A machine-learned model estimated all of the following values to approximate the stated functional; they are not calculations or measurements. Some random noise has been added.

Within the surrogate HSE06 approximation, the defect-defect binding energy for the nearest-neighbour configuration of Hf on the Si sublattice and a monovacancy in Si (remark: all defects neutral) takes the value 2.79 eV.
The surrogate HSE06 number for the interstitial-to-cluster binding energy of the B interstitial attached to a vacant site bordered by two Se in substitutional positions in Ge (Fd-3m) (remark: all defects neutral) is 4.3 eV.
Surrogate HSE06 predicts the defect-defect binding energy for a pair of adjacent defects in silicon comprising W on the Si sublattice and a single B interstitial (remark: all defects neutral) to be 3.97 eV.
For the Pt interstitial bound to the Ga2V complex in Ge (Fd-3m), the surrogate HSE06 capture energy (drop in energy on adding one neutral interstitial to the neutral cluster) is 3.48 eV.
For Ge containing an extra Ta atom between lattice sites and interstitial Cl as nearest neighbours, the neutral-pair binding energy (positive when the pair is more stable than its separate neutral parts) at the surrogate HSE06 level of theory is about 0.5 eV.
Going by surrogate HSE06, the trap binding energy (last interstitial only, all species neutral, positive if trapped) for the vacancy-dopant cluster BiV in germanium after capturing an interstitial Ta atom should be about 2.8 eV.
The table lists the surrogate HSE06 association energy (energy released on pairing, with all species neutral) for an extra Co atom between lattice sites and substitutional Pd on the Ge site in adjacent positions in the SiGe lattice as about 1.7 eV.
